Properties predicted by machine learning for possibly hypothetical materials (not first-principles results)

formula; space group; functional; C13 [GPa]
BiTh2Te3; P-4m2; ML-r²SCAN+rVV10; 46